Learned estimates of DFT results for possibly hypothetical materials.

Calculations on Zr5Te4(100) (I4/m) deposited on MgSiN2(010) (Pna2_1) with ML-r2SCAN+rVV10 (remark: this method failed a lab check) yield a work of separation per unit area of 0.68 J m-2. Calculations on amorphous Hf85Zr15 oxynitride with 47% N with ML-r2SCAN with HSE06's shift (remark: a learned potential made the glass; this method failed a lab check) yield an estimated optical gap E_opt from Tauc extrapolation of 3.19 eV. Calculations on Ti6Ga2P in P-62m with ML-DFT-r2SCAN yield an estimated energy gap of 0.00 eV. With ML-DFT-HSE06, we obtain for monoclinic InSi2O5 in C2/c an estimated energy gap of 3.84 eV. With ML-DFT-r2SCAN, we obtain for hexagonal FeNi6Zn2 in P-62m a free-carrier plasma frequency of 4.95 eV. With ML-r2SCAN+rVV10 with HSE06 band edges, we obtain for Pm-3m PrB6(111) on Fm-3m MgO(100) (remark: this method failed a lab check; 4f levels left out) a ΦBn of 3.06 eV. Calculations on a Ga0.1875In0.8125As/Zn0.875Cd0.125Se0.9375Te0.0625 heterostructure grown on Al0.6875Ga0.3125As(110) with ML-HSE06 + spin-orbit coupling (remark: this method failed a lab check) yield a valence band offset Ev(In0.8125Ga0.1875As) − Ev(Zn0.875Cd0.125Se0.9375Te0.0625) of 1.06 eV. With ML-r2SCAN+rVV10, we obtain for Be/Ca site exchange in tetragonal Ca2BeSb2 in I-42d (charge: 0) a formation energy of a close antisite pair of 2.85 eV. Calculations on the dilute limit of Ti doping in cubic Au in Fm-3m with ML-DFT-r2SCAN yield a solution enthalpy referenced to the pure solute element of -1.16 eV. With ML-r2SCAN with HSE06 band edges, we obtain for TiC on GaN(000-1) (remark: this method failed a lab check) a ΦBn of 0.13 eV. With ML-DFT-r2SCAN, we obtain for Ni3Sc on amorphous HfO2 with 2 O/nm² between them (remark: a learned potential made the glass; this method failed a lab check) an effective work function (EWF) of 4.02 eV. Calculations on silver-arsenic-selenium-sulfur glass (10 at.% Ag, 20 at.% As, 25 at.% Se and 45 at.% S) with ML-r2SCAN+rVV10 (remark: a learned potential made the glass) yield a mass density of 3.93 g/cc. Calculations on monoclinic La3TaBe3N6 in P2_1/c with ML-DFT-r2SCAN yield an electron-phonon resistivity at 300 K of 68 μΩ·cm. With ML-r2SCAN with hybrid band edges, we obtain for GaN covered by a-Ba2In2O5 (remark: a learned potential made the glass; this method failed a lab check) an electron barrier height of -0.13 eV. Calculations on monoclinic La4CoNi in P2_1/m with ML-r2SCAN, quasi-harmonic to first order yield a r²SCAN orientation-averaged coefficient of linear thermal expansion at 300 K of 8.8 ppm/K. With ML-DFT-r2SCAN, we obtain for B5N4 in P3m1 a B0 of 281 GPa. Calculations on orthorhombic Cs3NpF6 in Immm with ML-r2SCAN+U yield an electron band mass of 0.50 m_e. With an ML model of a dielectric-dependent hybrid + spin-orbit coupling, we obtain for an Ag0.5K0.5TaO3/NaSbO3 heterostructure grown on SrHfO3(001) (remark: this method failed a lab check) a valence band offset Ev(K0.5Ag0.5TaO3) − Ev(NaSbO3) of 0.54 eV. Calculations on the NiP/a-ZrO2 interface with ML-DFT-r2SCAN (remark: a learned potential made the glass) yield an unrelaxed interfacial separation energy per unit area of 1.13 J m-2. Calculations on a neutral V_{Ru} center in monoclinic RbSrRu2O8 in C2/m (Ru-rich) with ML-DFT-r2SCAN yield a formation energy E_f of 4.65 eV. With ML-r2SCAN+rVV10 with HSE06 band edges, we obtain for the Rh(100)/1L MoSSe (Se side down) contact (remark: this method failed a lab check) a ΦBn of 1.04 eV. With ML-r2SCAN with HSE06 band edges, we obtain for a C_{Te} center in cubic Cs3Ag3TeSe2 in F-43m (at the chemical potential limit most favorable to the defect) (remark: further charges may be stable) a defect formation energy at mid-gap of 5.31 eV. Calculations on La4CuBi2SbS10 in Pnma (temperature: 300) with ML-DFT-r2SCAN yield a κL (avg., isotopically pure, 300 K, r2SCAN-BTE) of 0.85 W/m·K. Calculations on hydrogen in molybdenum at 900 K with ML-DFT-r2SCAN yield a Gibbs free energy of grain boundary segregation of -0.79 eV.